Estimates, from a fitted model

For each compound: ML-estimated lattice constant a [angstroms]; ML-estimated room-temperature thermal conductivity [W/mK]; ML-estimated bulk modulus B [GPa]
KSe₄Sm (P4/nbm, #125): 6.5 1.1 36.1
P42/mnm SrGd2Cu2O7: 4.91 3.2 132
P6/mmm AlFe6Ge6: 5.04 3.1 153
P6/mmm Al3Ge5: 6.19 29 69
Cs₃TeH (Pm3̄m, #221): 5.51 0.69 11.8
MgBrF (P4/nmm, #129): 3.88 3.7 40.4
ZrGeAs (P6̄2m, #189): 4.00 14 120
Cu₂Sn₂Ce (I4/mmm, #139): 4.39 18 79
Bi₂Se₂S (R3̄m, #166): 4.09 1.1 44.0
P63/m NbB4Ag3: 4.93 25 165
Co₂.₈Fe₀.₂Sn₂S₂ (R3̄m, #166): 5.54 2.2 110
P42mc Sr0.2Ca0.8MnZr2O6: 7.3 2.1 160
Mn₄Lu₈Ba₅O₂₁ (I4/m, #87): 9.7 1.8 128
AgLaTe₂ (P4̄2₁m, #113): 6.8 0.9 44.2
P63mc Si0.8Mn0.2N: 6.10 19 186
Fe₂Yb (Fd3̄m, #227): 7.7 14 99